ML estimates for materials that may not exist (not calculations).

We ran ML-r²SCAN on Mg3Rh3Zn2B (P-62m, No. 189) and found that its predicted band gap is 0.00 eV.